Learned estimates of DFT results for known or invented materials (not simulated directly).

[ML-r²SCAN+rVV10] P4/nmm SnO(001) on Fm-3m LiCl(100) (remark: this method failed a lab check): work of interfacial separation = 0.22 J/m²
[ML-r²SCAN+rVV10] Pm-3m ScPt(110) on I-43d Cu15Si4(100) (remark: this method failed a lab check): work of interfacial separation = 2.82 J/m²
[ML-r²SCAN+rVV10] actinium(111)/gold(I) iodide (001), lattice match 2 (remark: this method failed a lab check): work of interfacial separation = 1.69 J/m²
[ML-r²SCAN+rVV10] lead sulfide (110)/Ba2OTe(001) (remark: this method failed a lab check): work of interfacial separation = 0.46 J/m²
[ML-r²SCAN+rVV10] I4/mmm MoSi2(001) on P4/nmm NdOCl(001) (remark: this method failed a lab check): work of interfacial separation = 0.37 J/m²
[ML-r²SCAN+rVV10] I-4 BAsO4(100) on P4/nmm InBi(102) (remark: this method failed a lab check): work of interfacial separation = 0.39 J/m²
[ML-r²SCAN+rVV10] titanium carbide (100)/iron diarsenide (101) (remark: this method failed a lab check): work of interfacial separation = 2.10 J/m²
[ML-r²SCAN+rVV10] Pm-3m AuZn(100) on F-43m BeSe(110) (remark: this method failed a lab check): work of interfacial separation = 0.71 J/m²